Machine-learning estimates, not calculations

NiAl(110) on B-ended Ta2B(001) (CuAl2 structure) by surrogate r2SCAN+rVV10 (remark: this method has passed no lab check, and failed one on pairs that react) → W_sep 3.59 J/m^2
Pm-3m MgPd(100) on Fm-3m TbAs(100) by surrogate r2SCAN+rVV10 → W_sep 1.95 J/m^2
P21 HfZrO4(001) [ferroelectric hafnia (100)] on Fm-3m Rb2TeCl6(100) by surrogate r2SCAN+rVV10 → W_sep 0.36 J/m^2
Nb2B3(010)/Dy(10-11) by surrogate r2SCAN+rVV10 → W_sep 3.2 J/m^2